All values below are estimates from a machine-learned model of what the named method would give, not calculations or measurements. Some random noise has been added.

The pairing energy for neutral pair from neutral constituents (energy released on pairing) that ML-predicted DFT-HSE06 assigns to a pair made of an interstitial B atom and an interstitial O atom in cubic cadmium telluride is about 3.9 eV.
The entry for a defect pair of a lanthanum atom occupying an indium lattice site and a sulfur atom occupying an oxygen lattice site in bixbyite In2O3 (Ia-3) records the ML-predicted DFT-HSE06 binding energy Eb (neutral pair from neutral constituents, energy cost of separating the pair) as about 0.05 eV.
Question: For a complex of substitutional carbon on the oxygen site and substitutional sulfur on the oxygen site in hexagonal La2O3 (#164), what is the association energy (neutral pair from neutral constituents, positive means attraction) in ML-predicted DFT-HSE06? Answer: 0.1 eV.
The entry for the As_{Se}-Taᵢ complex in 2H-WSe₂ records the ML-predicted DFT-HSE06 binding energy (positive if they attract) (between neutral defects) as 2.19 eV.
The ML-predicted DFT-HSE06 value of the pairing energy for neutral pair from neutral constituents (isolated defects minus complex) for La on Zn's site next to interstitial Ti in wurtzite ZnO (P63mc) is about -0.2 eV.
For reference, the ML-predicted DFT-HSE06 binding energy (positive if they attract) (between neutral defects) for a defect pair of a P substitutional on Cd and the O interstitial in cubic CdTe is about 2.7 eV.
For Ca on Zn's site next to interstitial Na in InGaZnO4 (P2/m, an ordered alloy), we find the ML-predicted DFT-HSE06 E_b for neutral pair from neutral constituents (> 0 is attractive) to be about 0.6 eV.
